Learned estimates of DFT results.

According to ML-DFT (r2SCAN), InPO$_{4}$·H$_{2}$O in P$\bar{1}$ has an effective mass of a hole (m*$_{h}$) of 4.9 m_0.
According to ML-r2SCAN+U, CrInF$_{4}$ in C2/m has an effective mass of a hole (m*$_{h}$) of 1.03 m_0.
According to ML-r2SCAN+rVV10, P$_{4}$N$_{3}$Cl$_{11}$ in C2/m has an effective mass of a hole (m*$_{h}$) of 6.7 m_0.
According to ML-r2SCAN+rVV10, NbS$_{2}$Br$_{2}$ in C2 has an effective mass of a hole (m*$_{h}$) of 2.98 m_0.
At the ML-r2SCAN+rVV10 level, Rb2KTlBr4 in P2/m shows an effective mass of a hole (m*$_{h}$) of 3.00 m_0.
According to ML-DFT (r2SCAN), ZnGeF4 in I-4 has an effective mass of a hole (m*$_{h}$) of 2.85 m_0.
According to an ML model of a calculation of effective masses (r2SCAN on HSE06's structure, without spin-orbit coupling), Ge$_{9}$N$_{10}$ in P6$_{3}$/m has a direction-averaged hole mass of 1.39 m_0.
According to ML-r2SCAN+rVV10, without spin-orbit coupling, averaged at 300 K, over all directions, Mg$_{2}$AgBTe$_{4}$ in I$\bar{4}$2m has a direction-averaged hole mass of 0.72 m_0.
At the ML-DFT (r2SCAN) level, K$_{3}$PO$_{3}$Se in P2$_{1}$/m shows an effective mass of a hole (m*$_{h}$) of 10.5 m_0.
According to ML-r2SCAN+U+rVV10, BaSrYWO6 in P2 has an effective mass of a hole (m*$_{h}$) of 4.1 m_0.
At the ML-r2SCAN+rVV10 level, Bi$_{6}$SnS$_{10}$ in P2$_{1}$2$_{1}$2$_{1}$ shows an effective mass of a hole (m*$_{h}$) of 2.00 m_0.
According to ML-r2SCAN+rVV10, C$_{10}$H$_{11}$NO$_{8}$Zn in P$\bar{1}$ has an effective mass of a hole (m*$_{h}$) of 7.3 m_0.
At the ML-r2SCAN+rVV10 level, Ag$_{2}$BaKSbTeS$_{4}$ in I$\bar{4}$2m shows an effective mass of a hole (m*$_{h}$) of 0.55 m_0.
According to ML-r2SCAN+rVV10, LiRbTe in Pnma has an effective mass of a hole (m*$_{h}$) of 1.12 m_0.
According to ML-DFT (r2SCAN), Ga$_{6}$Ac$_{6}$Cs$_{3}$F$_{37}$ in P$\bar{1}$ has an effective mass of a hole (m*$_{h}$) of 20.7 m_0.
According to ML-r2SCAN+rVV10, LiZnIn2GaTe6 in P-42m has an effective mass of a hole (m*$_{h}$) of 0.64 m_0.
At the ML-DFT (r2SCAN) level, PbAsO$_{2}$At in Cmcm shows an effective mass of a hole (m*$_{h}$) of 0.79 m_0.
According to ML-HSE06 with spin-orbit coupling where it matters, averaged at 300 K, over all directions, PaNH$_{2}$ in Pmmn has a direction-averaged hole mass from HSE06 of 0.41 m_0.
According to ML-DFT (r2SCAN), PtKInF$_{6}$ in P$\bar{3}$1c has an effective mass of a hole (m*$_{h}$) of 22.8 m_0.
According to ML-r2SCAN+rVV10, LuLiTeS in P3m1 has an effective mass of a hole (m*$_{h}$) of 0.59 m_0.
According to ML-r2SCAN+rVV10, BaLi$_{4}$Sb$_{2}$ in R$\bar{3}$m has an effective mass of a hole (m*$_{h}$) of 0.46 m_0.
At the ML-r2SCAN+U level, LaMn3Rh4O12 in P1 shows an effective mass of a hole (m*$_{h}$) of 5.7 m_0.
According to ML-r2SCAN+rVV10, averaged at 300 K, SnTl$_{2}$TeS in Cc has a direction-averaged hole mass of 0.37 m_0.
At the ML-r2SCAN+rVV10, without spin-orbit coupling, averaged at 300 K, over all directions level, Au$_{2}$PbTa$_{3}$GdO$_{14}$ in Fmm2 shows a direction-averaged hole mass of 2.49 m_0.